Estimated by a model fitted to DFT

ML-r2SCAN+rVV10 run on Tc(10-10)/BeO(11-20) interface (remark: this method failed a lab check: work of separation) finished: W_sep = 0.92 J/m²
ML-r2SCAN+rVV10 run on V(100)/ZrGe(010) interface finished: W_sep = 3.53 J/m²
ML-r2SCAN+rVV10 run on Pd(110)/TbZn(110) interface finished: W_sep = 4.19 J/m²
ML-r2SCAN+rVV10 run on Au(110)/LaMg(100) interface finished: W_sep = 3.45 J/m²
ML-r2SCAN+rVV10 run on Nb3Ge(110)/Pd16S7(110) interface finished: W_sep = 4.53 J/m²
ML-r2SCAN+rVV10 run on Fm-3m YSe(100) on Pnma ZrPtGe(101) finished: W_sep = 1.83 J/m²
ML-r2SCAN+rVV10 run on YRh2(100)/hexagonal GaN(11-20) interface (remark: this method failed a lab check: work of separation) finished: W_sep = 2.49 J/m²
ML-r2SCAN+rVV10 run on DyNiSb(100)/NaI(110) interface finished: W_sep = 0.67 J/m²
ML-r2SCAN+rVV10 run on PaN(100)/Ni3Si(111) interface finished: W_sep = 3.07 J/m²
ML-r2SCAN+rVV10 run on Ta2N(10-10)/Cs(110) interface finished: W_sep = 0.88 J/m²
ML-r2SCAN+rVV10 run on NiSb(10-11)/Ta2C(01-11) interface finished: W_sep = 3.11 J/m²
ML-r2SCAN+rVV10 run on MoGe2(101)/CaSb2O6(10-12) interface (remark: this method failed a lab check: work of separation) finished: W_sep = 1.76 J/m²